Approximate values from a learned model for possibly hypothetical materials

Calculations on Sr3HfAs7PdPt3 (P3m1) with ML-r²SCAN yield an Im ε_inter at ħω = 1 eV of 24.6.